Surrogate-model predictions

| compound | symmetry | case | functional | remark | result |
|---|---|---|---|---|---|
| zincite (ZnO) | - | Cr interstitial beside Ag replacing a Zn atom | ML-HSE06 | shallow levels aren't counted | transition level above valence band (+3/+2) 0.03 eV |
| wurtzite GaN | - | one Cd atom in place of a host Ga atom next to one Zr atom in place of a host Ga atom | surrogate HSE06 | shallow levels aren't counted | transition level above valence band (+1/0) 0.07 eV |
| zinc-blende GaAs | - | complex of the C interstitial and Sr substituting for Ga at nearest-neighbour separation | estimated HSE06 | shallow levels aren't counted | 0/-1 level, VBM-referenced 0.61 eV |
| diamond cubic Si | Fd-3m | Pt replacing a Si atom beside Cl replacing a Si atom | ML-predicted HSE06 | shallow levels aren't counted | location of ε(+1/0) above the valence band edge 0.84 eV |
| 4H-SiC | - | Mg on Si's site next to interstitial Cr | ML-predicted HSE06 | shallow levels aren't counted | +1/0 thermodynamic level (from VBM) 0.55 eV |
| HfZrO4 | Pc | F_O-Li_i pair, an ordered alloy | estimated HSE06 | shallow levels aren't counted | thermodynamic 0/-2 level above the valence band 5.18 eV |
| m-HfO2 | - | complex of a N atom occupying an O site and Sc substituting for Hf | ML-estimated HSE06 | shallow levels aren't counted | ε(+2/+1) referenced to the valence band edge 1.68 eV |
| wurtzite AlN | - | Mn substituting for Al beside Ca on the Al site | surrogate HSE06 | shallow levels aren't counted | transition level above valence band (+2/+1) 0.1 eV |
| bulk 2H-WS2 | - | Al on W's site next to K on W's site | estimated HSE06 | shallow levels aren't counted | position of the -2/-3 level above the VBM 1.22 eV |
| Cu2O (copper(I) oxide) | Pn-3m | calcium atom occupying a copper lattice site adjacent to a vanadium interstitial | ML-estimated HSE06 hybrid DFT | shallow levels aren't counted | (+3/+2) level relative to the valence band maximum 0.42 eV |
| baddeleyite (ZrO2) | - | Ti on the Zr site beside K substituting for Zr | ML-estimated HSE06 | shallow levels aren't counted | -1/-3 level, VBM-referenced 1.92 eV |
| beta-Ga2O3 | C2/m | Zn occupying one Ga site immediately neighbouring K on the Ga sublattice | ML-HSE06 | shallow levels aren't counted | ε(-1/-2) referenced to the valence band edge 1.87 eV |
| sinoite (Si2N2O) | - | Hf_Si-W_Si pair | ML-predicted HSE06 | shallow levels aren't counted | transition level above valence band (0/-1) 5.11 eV |
| InGaZnO4 | P2/m | nitrogen in place of one oxygen atom beside a Fe_In substitution, an ordered alloy | ML-predicted HSE06 | shallow levels aren't counted | E(0/-1) − E_VBM 2.25 eV |
| θ-Al2O3 | - | C on O's site next to interstitial F | ML-predicted HSE06 | shallow levels aren't counted | transition level for +1/0 relative to the VBM 3.13 eV |
| cubic Y2O3 | - | complex of a magnesium atom occupying an yttrium site and a vacant oxygen site | surrogate HSE06 | shallow levels aren't counted | E(+1/0) − E_VBM 3.7 eV |
| fluorite CaF2 | - | Y_Ca-V_Ca pair | ML-HSE06 | shallow levels aren't counted | 0/-1 ionization level above the VBM 1.51 eV |
| rutile SnO2 | - | Mn_Sn-Sb_Sn complex | ML-estimated HSE06 | shallow levels aren't counted | position of the +3/+2 level above the VBM 0.02 eV |
| zinc-blende AlAs | F-43m | Ag on Al's site next to Na on Al's site | surrogate HSE06 | shallow levels aren't counted | +1/0 level relative to the VBM 0.1 eV |
| diamond-cubic Ge | Fd-3m | B on Ge's site next to interstitial vanadium (V, which isn't a vacancy) | estimated HSE06 hybrid DFT | shallow levels aren't counted | transition level ε(+1/0) measured from the VBM 0.5 eV |
| rock-salt MgO | - | complex of one Ti atom in place of a host Mg atom and Ti substituting for Mg at nearest-neighbour separation | surrogate HSE06 | shallow levels aren't counted | +3/+2 thermodynamic level (from VBM) 2.56 eV |
| zinc-blende ZnTe | - | Ti on Zn's site next to Y on Zn's site | ML-estimated HSE06 | shallow levels aren't counted | transition level above valence band (+3/+2) 0.13 eV |
| zinc-blende InP | F-43m | nearest-neighbor pair of Mo replacing an In atom and substitutional F on the P sublattice | ML-estimated HSE06 | shallow levels aren't counted | location of ε(+2/+1) above the valence band edge 0.56 eV |
| hexagonal BN | - | substitutional K on the B site with N occupying one B site as its nearest neighbour | surrogate HSE06 | shallow levels aren't counted | (0/-1) level measured from the valence band maximum 2.55 eV |
| α-quartz SiO2 | P3221 | first-neighbour pair formed by substitutional Sn on the Si site and Sn substituting for Si | surrogate HSE06 | shallow levels aren't counted | transition level above valence band (-1/-2) 6.69 eV |
| litharge-type SnO | - | nearest-neighbour configuration of an interstitial F atom and one Li atom in place of a host Sn atom | ML-HSE06 | shallow levels aren't counted | ε(-1/-2) referenced to the valence band edge 0.53 eV |
| rutile GeO2 | P42/mnm | single As atom replacing Ge directly beside the Nb_Ge substitutional defect | surrogate HSE06 | shallow levels aren't counted | E(+2/0) − E_VBM 3 eV |
| β-Si3N4 | - | complex of a C_N substitution and an extra, interstitial carbon atom | ML-estimated HSE06 | shallow levels aren't counted | E(-1/-3) − E_VBM 4.8 eV |
| 2H-MoS2 | P63/mmc | Ba_Mo substitutional defect in the first coordination shell of substitutional Sc on the Mo site | ML-predicted HSE06 | shallow levels aren't counted | ε(0/-1) above the valence band maximum 0.29 eV |
| anatase TiO2 | - | first-neighbour pair formed by C on the O sublattice and Ca substituting for Ti | surrogate HSE06 | shallow levels aren't counted | thermodynamic +4/+2 level above the valence band 2.76 eV |
| bixbyite In2O3 | Ia-3 | Ca on In's site next to Ga on O's site | surrogate HSE06 | shallow levels aren't counted | +2/0 level, VBM-referenced 2.4 eV |